Compound & Theory & Remark & Threshold shift [V] \\
\hline
amorphous SiO$_2$/HfO$_2$ with a mixed-oxide dipole layer (75% Sc, 25% B) & ML-r2SCAN meta-GGA & a learned potential made the glass; this method failed a lab check; the HfO2 is largely crystalline & -0.127 \\
amorphous SiO$_2$/HfO$_2$ with a mixed-oxide dipole layer (75% Po, 25% P) & ML-r2SCAN meta-GGA & a learned potential made the glass; this method failed a lab check; the HfO2 is largely crystalline & -0.980 \\
amorphous SiO$_2$/HfO$_2$ with a mixed-oxide dipole layer (75% Eu, 25% Nd) & ML-r2SCAN meta-GGA & a learned potential made the glass; this method failed a lab check; the HfO2 is largely crystalline & -0.445 \\
amorphous SiO2/HfO2 with an oxide layer of 75% La and 25% Zr & ML-r2SCAN meta-GGA & a learned potential made the glass; this method failed a lab check; the HfO2 is largely crystalline & -0.522 \\
WO_x-inserted amorphous SiO$_2$/HfO$_2$ at a cation dose of 10.9×10¹⁴ cm⁻² & ML-r2SCAN meta-GGA & a learned potential made the glass; this method failed a lab check; the HfO2 is largely crystalline & -0.222 \\
amorphous SiO$_2$/HfO$_2$ with a mixed-oxide dipole layer (75% Ce, 25% Eu) & ML-r2SCAN meta-GGA & a learned potential made the glass; this method failed a lab check; the HfO2 is largely crystalline & -0.465 \\
amorphous SiO$_2$/HfO$_2$ with a mixed-oxide dipole layer (50% Ge, 50% Nb) & ML-r2SCAN meta-GGA & a learned potential made the glass; this method failed a lab check; the HfO2 is largely crystalline & -0.155 \\
amorphous SiO$_2$/HfO$_2$ with a mixed-oxide dipole layer (75% Mo, 25% Tm) & ML-r2SCAN meta-GGA & a learned potential made the glass; this method failed a lab check; the HfO2 is largely crystalline & -0.180 \\